# Neural-network predictions (not first-principles results)

crystal, symmetry, system, theory, remark, result
In6Fe, Cmcm, "point defect v_Fe^0, iron-rich environment", ML-r2SCAN, -, defect formation energy 0.11 eV
P21/c MoO2(100) on Imm2 Cu2GeTe3(101), -, -, ML-r2SCAN+rVV10, this method failed a lab check, work of separation (WoS) 0.74 J m-2
Na3Gd2RbTe5, Cmcm, -, ML-HSE06, -, estimated Eg 2.17 eV
Mg3V2O8, P-1, -, ML-r2SCAN+U, -, G-modulus 53 GPa
a-Sn0.8Y0.2O1.38N0.35/GaN interface, -, -, ML-r2SCAN with hybrid band edges, a learned potential made the glass; this method failed a lab check, electron injection barrier -0.71 eV
P, R-3m, dilute In solute, ML-r2SCAN+rVV10, -, heat of solution with respect to the pure elemental solute 0.95 eV
Si2ON2, Cmc21, In on Si's site, ML-r2SCAN with HSE06 band edges, further charges may be stable, ε(-/0) − Ev 1.36 eV
Sr2BrGe3, Fmmm, "Br and Ge on each other's sites, charge: 0", ML-r2SCAN, -, formation energy of a close antisite pair 1.37 eV
MnReGe2, P63/mmc, -, ML-r2SCAN, -, K0 146 GPa
Ga3ZnON3, P1, point defect Li_Zn, ML-DD-RSH-CAM, further charges may be stable, ε(-/0) − Ev 1.19 eV
"hexagonal MoTe2(0001)/cubic GaP(111)B heterointerface, coincidence cell 2", -, -, ML-r2SCAN+rVV10 with HSE06 band edges, -, valence band offset of MoTe2 with respect to GaP -0.44 eV
AlAsSb (Sb content 87.5%)/InGaAs (In content 68.75%) heterostructure (substrate: CdSe(110)), -, -, ML-HSE06 + SOC, this method failed a lab check, conduction band offset of In0.6875Ga0.3125As with respect to AlAs0.125Sb0.875 -1.43 eV
amorphous Nb76Si24 oxynitride with 18% N, -, -, ML-r2SCAN, a learned potential made the glass, static dielectric constant 18.9
Ta(110) in contact with LiYF4(112) (scheelite type), -, -, ML-r2SCAN+rVV10 with HSE06 band edges, -, barrier height ΦBn 3.61 eV
Cd2HgSr, Cmcm, -, ML-r2SCAN, -, intrinsic resistivity at 300 K 28.4 μΩ·cm
AlNiPt2Sr2, Ibam, -, ML-r2SCAN, -, K0 66 GPa
YGe/AlGaN2(10-10) stack, -, -, ML-r2SCAN with HSE06 band edges, this method failed a lab check, barrier height ΦBn 1.79 eV
amorphous Si67La33 oxynitride with 29% N, -, -, ML-r2SCAN, a learned potential made the glass, formation energy per atom -2.62 eV atom⁻¹
CeRuH5, Immm, -, ML-r2SCAN, -, unscreened plasma frequency 1.51 eV
MgSi2B12, Imma, "B and Mg on each other's sites, charge: 0", ML-r2SCAN, -, formation energy of a close antisite pair 4.48 eV
BiRu6Mo5, Immm, -, ML-r2SCAN, -, unscreened plasma frequency 3.62 eV
Ta dissolved in Al at 550 K, -, -, ML-r2SCAN, -, grain-boundary segregation free energy ΔG_seg -0.32 eV
Se3Ga2, R-3m, "Se and Ga on each other's sites, charge: 0", ML-r2SCAN, -, formation energy of a close antisite pair 2.35 eV
Ba2SrCa3O6, Immm, "(105) surface, from the bulk band edges", ML-HSE06, -, ionization potential (IP) 4.13 eV